Estimates for ideal, clean interfaces

## Pnma NdGaO3(001) on Pnma MoO3(100)
ML-r2SCAN+rVV10 results
ideal work of separation: 0.8 J/m^2

## Au(111) on Sc-ended ScB2(0001) (aluminium diboride structure)
ML-r2SCAN+rVV10 results
remark: this method has passed no lab check, and failed one on pairs that react
ideal work of separation: 3.4 J/m^2

## R-3m LiCoO2(10-14) on Fd-3m Si(100)
ML-r2SCAN+rVV10 results
ideal work of separation: 2 J/m^2

## F-43m GaAs(110) on Fm-3m Rb2PbCl6(110)
ML-r2SCAN+rVV10 results
ideal work of separation: 0.8 J/m^2

## R-3 BaSnF6(10-10) on C2221 Y3TaO7(010)
ML-r2SCAN+rVV10 results
ideal work of separation: 1.2 J/m^2

## NiS(11-20)/Cr₃Si(100) junction
ML-r2SCAN+rVV10 results
ideal work of separation: 3 J/m^2

## Cu₃Au(100)/BaO(100) junction
ML-r2SCAN+rVV10 results
remark: this method failed a lab check: work of separation
ideal work of separation: 1 J/m^2

## P63/m Nb3Se4(11-20) on Fm-3m Co(100)
ML-r2SCAN+rVV10 results
ideal work of separation: 1.8 J/m^2

## FeNi₃(100)/V₃Sb(100) junction
ML-r2SCAN+rVV10 results
ideal work of separation: 4.7 J/m^2

## YCu₅(10-10)/ZrB₁₂(100) junction
ML-r2SCAN+rVV10 results
ideal work of separation: 3.6 J/m^2

## F-43m ZnS(100) on P2/c ScTaO4(110)
ML-r2SCAN+rVV10 results
ideal work of separation: 0.8 J/m^2

## Ba(110) on VN(001) (rock salt structure)
ML-r2SCAN+rVV10 results
remark: this method has passed no lab check, and failed one on pairs that react
ideal work of separation: 1.3 J/m^2

## Ir₂Si(001)/NdNbO₄(22-1) junction
ML-r2SCAN+rVV10 results
remark: this method failed a lab check: work of separation
ideal work of separation: 1.3 J/m^2

## Ir(100)/SiO₂(001) (I-42d) junction
ML-r2SCAN+rVV10 results
remark: this method failed a lab check: work of separation
ideal work of separation: 2 J/m^2

## PaIr₃(100)/NbSi₂(0001) junction
ML-r2SCAN+rVV10 results
ideal work of separation: 5.1 J/m^2

## R-3m Y2C(0001) on Pm-3m YAg(110)
ML-r2SCAN+rVV10 results
ideal work of separation: 1.8 J/m^2

## I4/mmm ZrH2(101) on P63/mmc Ti(0001)
ML-r2SCAN+rVV10 results
ideal work of separation: 3.3 J/m^2

## Ru₄Si₃(001)/TiGa₃(001) junction
ML-r2SCAN+rVV10 results
ideal work of separation: 3.8 J/m^2

## P63/mcm Hf5Si3(10-10) on I4/mmm Dy2O2Te(103)
ML-r2SCAN+rVV10 results
remark: this method failed a lab check: work of separation
ideal work of separation: 2.2 J/m^2

## I4/mmm WSi2(101) on Fm-3m Ag(100)
ML-r2SCAN+rVV10 results
ideal work of separation: 2.3 J/m^2

## P63mc AlN(11-20) on R-3c IrF3(01-12)
ML-r2SCAN+rVV10 results
ideal work of separation: 2.4 J/m^2

## P6/mmm LaCu2(0001) on Fm-3m Na2Se(111)
ML-r2SCAN+rVV10 results
remark: this method failed a lab check: work of separation
ideal work of separation: 0.6 J/m^2

## Cmcm Fe3Al2Si4(010) on Fm-3m Co2FeAl(110)
ML-r2SCAN+rVV10 results
ideal work of separation: 3.4 J/m^2

## Mo(110) on TiSi2(111) (C54 structure)
ML-r2SCAN+rVV10 results
remark: this method has passed no lab check, and failed one on pairs that react
ideal work of separation: 3.8 J/m^2